# Machine-learning estimates for known or invented materials

CuAu(101) coating on rutile-structured SnO2(101)
functional: ML-r²SCAN+rVV10 with HSE06 band edges
electron Schottky barrier: 0.05 eV

Ir(001) on La-ended La2SiO5(010) (X1 oxyorthosilicate structure)
functional: ML-r²SCAN+rVV10 with HSE06 band edges
electron Schottky barrier: 3.08 eV

Re(0001) coating on orthorhombic perovskite-structured SrHfO3(001)
functional: ML-r²SCAN+rVV10 with HSE06 band edges
electron Schottky barrier: 1.84 eV

Al(111) on PbWO4(001) (scheelite structure)
functional: ML-r²SCAN+rVV10 with HSE06 band edges
electron Schottky barrier: 0.95 eV

Ni(111) coating on orthorhombic perovskite-structured CaZrO3(001)
functional: ML-r²SCAN+rVV10 with HSE06 band edges
electron Schottky barrier: 1.94 eV

Ir(111) coating on rock salt-structured KCl(001)
functional: ML-r²SCAN+rVV10 with HSE06 band edges
electron Schottky barrier: 3.60 eV

CuZn(110) coating on rock salt-structured KCl(001)
functional: ML-r²SCAN+rVV10 with HSE06 band edges
electron Schottky barrier: 3.38 eV

Cu(111) coating on fluorite-structured CaF2(110)
functional: ML-r²SCAN+rVV10 with HSE06 band edges
electron Schottky barrier: 4.63 eV

Na(110) coating on Hf-terminated orthorhombic perovskite-structured SrHfO3(101)
functional: ML-r²SCAN+rVV10 with HSE06 band edges
electron Schottky barrier: 1.03 eV

K(110) coating on rock salt-structured KCl(001)
functional: ML-r²SCAN+rVV10 with HSE06 band edges
electron Schottky barrier: 0.87 eV

Fe(110) coating on lithiophosphate-structured Li3PO4(010)
functional: ML-r²SCAN+rVV10 with HSE06 band edges
electron Schottky barrier: 3.86 eV

CuPd(110) coating on lithium niobate-structured LiTaO3(11−20)
functional: ML-r²SCAN+rVV10 with HSE06 band edges
electron Schottky barrier: 1.70 eV

Al(001) coating on rutile-structured SnO2(101)
functional: ML-r²SCAN+rVV10 with HSE06 band edges
electron Schottky barrier: -0.44 eV

Fe(110) coating on ZrO2(101) (tetragonal zirconia type)
functional: ML-r²SCAN+rVV10 with HSE06 band edges
electron Schottky barrier: 1.64 eV

Au(111) coating on fluorite-structured BaF2(111)
functional: ML-r²SCAN+rVV10 with HSE06 band edges
electron Schottky barrier: 4.52 eV

Ta(110) coating on orthorhombic perovskite-structured CaTiO3(100)
functional: ML-r²SCAN+rVV10 with HSE06 band edges
electron Schottky barrier: 0.01 eV